At the ML-r²SCAN+rVV10 with HSE06 band edges level, the Ti(0001) [P6_3/mmc]/Cu3NbS4(100) [P-43m] contact (remark: this method failed a lab check) shows a Schottky barrier Φn of 0.94 eV. At the ML-r²SCAN+rVV10 level, glassy 76.3SiO2·15.6Al2O3·8.1GeO2 (remark: a learned potential made the glass) shows a density ρ of 2.46 g/cc. At the ML-HSE level, In vacancy in AgMg2InSe4 (space group I-42m) (remark: further charges may be stable) shows a (0/-) level relative to the valence band maximum of 1.15 eV. According to ML-r²SCAN+rVV10, the cubic Ca2GeS4(1 0 0) surface (space group #227) has a surface energy per unit area of 0.54 J/m^2. At the ML-r²SCAN level, Ni alloyed with Hg (T = 850 K) shows a free energy of grain boundary segregation of -0.78 eV. According to ML-r²SCAN, rhombohedral Sn6LiO12 (space group #148) has a predicted energy band gap of 0.00 eV. At the ML-r²SCAN level, a Zr3La/a-SiO2 stack (remark: a learned potential made the glass) shows a work per unit area to separate the interface without relaxation of 2.41 J/m^2. According to ML-r²SCAN with HSE06 band edges, W on Ta's site in Ag7TaS6 (space group Pc) (in the growth that favours it most) (remark: further charges may be stable) has an E_form (EF at midgap) of 0.73 eV. According to ML-r²SCANh, LiPb2B5O10 (space group Pbcn) has a static relative permittivity of 11.2. At the ML-r²SCAN+rVV10 level, the (11-20) surface of Mg3TeO6 (space group R-3) shows an E_vac − E_VBM of 5.85 eV. According to ML-r²SCAN, from the Fermi surface, hexagonal Pd4CuGe (space group #187) has an average Drude plasma frequency of 5.25 eV. At the ML-r²SCAN level, orthorhombic TaCrB2 (space group #38) shows an incompressibility of 288 GPa.